Crystal & Symmetry & Case & Method & Remark & Result \\
\hline
amorphous C35H52S8Al5 at 2.623 g/cm³ & - & - & ML-r2SCAN & a learned potential made the glass & static dielectric constant ε$_{0}$ 7.00 \\
CaZrO$_{3}$(001) on top of InOF(011) & - & - & ML-r2SCAN+rVV10 & this method failed a lab check & work per unit area to separate the interface into two free surfaces 1.70 J m-2 \\
YFe$_{6}$Ni$_{9}$Ge$_{2}$Pd$_{2}$ & P31m, no. 157 & - & ML-r2SCAN & - & ρ(300 K) 23.0 μΩ cm \\
Hf$_{7}$TiIr$_{3}$Os$_{2}$Au$_{9}$ & I$\bar{4}$m2, no. 119 & (001) slab & ML-r2SCAN & - & surface energy 1.35 J m-2 \\
K$_{2}$HfF$_{4}$Cl$_{2}$ & C2/m, no. 12 & - & ML-HSE06 & - & predicted VBM–CBM gap 7.12 eV \\
Cs10CrMo6S2O32 & Ia-3 & - & ML-HSE06 & - & electronic contribution to the dielectric constant 2.64 \\
ZnAlB6 & Cmce & (001) surface & ML-r2SCAN & - & workfunction 4.58 eV \\
TlCu$_{2}$InS$_{4}$ & I$\bar{4}$2m, no. 121 & - & ML-r2SCAN & - & predicted VBM–CBM gap 0.00 eV \\
Zr$_{2}$Ti$_{3}$Ge$_{5}$O$_{15}$ & Pmm2, no. 25 & - & ML-r2SCAN & - & enthalpy of formation -2.52 eV/atom \\
Ca5Yb2Rh & P21/m & (001) surface & ML-PBEsol & - & workfunction 2.74 eV \\
TaCo$_{3}$ & Cmcm, no. 63 & (001) slab & ML-r2SCAN & - & workfunction 4.83 eV \\
ZnHfN$_{2}$ & Pna2$_{1}$, no. 33 & (010) slab & ML-r2SCAN & - & surface energy 1.81 J m-2 \\
TaGe/ZrO$_{2}$ stack & - & - & ML-r2SCAN & a learned potential made the glass; this method failed a lab check & effective work function (EWF) 4.18 eV \\
ScAlCSe & P6$_{3}$mc, no. 186 & - & ML-r2SCAN & without LO-TO splitting & ω$_{max}$(Γ) 679 cm⁻¹ \\
a-Hf$_{24.3}$La$_{17.6}$O$_{23.8}$N$_{34.2}$ & - & - & ML-r2SCAN+rVV10 & a learned potential made the glass & Young's modulus E 108 GPa \\
Ba$_{2}$AlWO$_{6}$ & I4/mmm, no. 139 & Cl atom occupying an O lattice site & ML-HSE06 & further charges may be stable & (+/0) defect level above the top of the valence band 1.39 eV \\
ScPdZn4 & F-43m & - & ML-r2SCAN & - & plasma frequency 3.50 eV \\
Y$_{2}$In/Si(111), with interfacial La & - & - & ML-r2SCAN & - & specific interfacial energy -0.51 J m-2 \\
IrGa/AlGaSb$_{2}$(110) & - & - & ML-r2SCAN with HSE06 band edges & this method failed a lab check & n-type SBH 0.42 eV \\
BeCd$_{5}$GeTe$_{8}$ & I$\bar{4}$, no. 82 & - & ML-r2SCANh & without LO-TO splitting & ω$_{max}$(Γ) 409 cm⁻¹ \\
1L-WSSe (S side down) in contact with TiTe$_{2}$ & - & - & ML-r2SCAN+rVV10 with HSE06 band edges & this method failed a lab check & n-type SBH 0.96 eV \\
Ru & P63/mmc & dilute Ga solute & ML-r2SCAN & - & solution enthalpy referenced to the pure solute element -0.06 eV \\
N dissolved in Pt at 500 K & - & - & ML-r2SCAN & - & intergranular segregation free energy -0.40 eV \\
ordered NaI$_{0.8}$Br$_{0.2}$ & I4/mmm, no. 139 & - & ML-HSE06 & - & predicted VBM–CBM gap 4.71 eV \\